Source of all values: a machine-learned model estimating the named method's output, not calculations or measurements. Some random noise has been added.

[surrogate HSE06] The association energy (energy released on pairing, with all species neutral) for the 1NN complex of substitutional Te with a substitutional F atom in silicon is about 2.2 eV.
[surrogate HSE06] The interstitial detachment energy (cost of moving the added interstitial far from the cluster, all species neutral) for a vacancy whose nearest neighbours include three S in Ge (Fd-3m) after capturing one Ag atom in an interstitial position is 2.7 eV.
Question: For a single F atom replacing Ge and the W_i defect side by side in SiGe, ordered as zinc blende (the real alloy is random), what is the binding energy (drop in energy from two distant neutral defects to one neutral pair) in surrogate HSE06? Answer: 2.6 eV.
The predicted association energy (energy released on pairing, with all species neutral) for Hf on a host lattice site immediately neighbouring substitutional Hf on the Si site in Si, using surrogate HSE06, is about 1.5 eV.
